Machine-learning estimates, not calculations

alpha-quartz SiO2 (space group P3221), single K interstitial next to an extra H atom between lattice sites by ML-predicted HSE06 (remark: shallow levels aren't counted) → +2/0 charge-state transition energy above the VBM 3.71 eV
theta-Al2O3 (space group C2/m), As_Al-As_Al complex by surrogate HSE06 (remark: shallow levels aren't counted) → +4/+2 level relative to the VBM 2.06 eV
β-Ga2O3, Mn_i defect and one C atom in place of a host Ga atom on neighbouring sites by ML-estimated HSE06 (remark: shallow levels aren't counted) → transition level for +2/+1 relative to the VBM 3.3 eV
silicon, P_Si-Si_i pair by surrogate HSE06 (remark: shallow levels aren't counted) → +3/+1 level, VBM-referenced 0.03 eV
4H-SiC, vacant carbon site beside tin replacing a silicon atom by estimated HSE06 (remark: shallow levels aren't counted) → (-1/-2) level measured from the valence band maximum 2.82 eV
Hf0.5Zr0.5O2 in hafnia's polar orthorhombic form, with Hf and Zr in alternate (001) planes, 1NN complex of the Sr-on-Hf substitution with Li at an interstitial site by surrogate HSE06 (remark: shallow levels aren't counted) → (-1/-3) level measured from the valence band maximum 5.39 eV
crystalline InGaZnO4, with Ga and Zn ordered in rows, nearest-neighbor pair of P at a Ga site and substitutional Li on the Ga sublattice by ML-estimated HSE06 (remark: shallow levels aren't counted) → transition level above valence band (+1/0) 0.57 eV
wurtzite AlN, Fe interstitial with a vacant Al site as its nearest neighbour by estimated HSE06 (remark: shallow levels aren't counted) → (+1/0) level measured from the valence band maximum 1.64 eV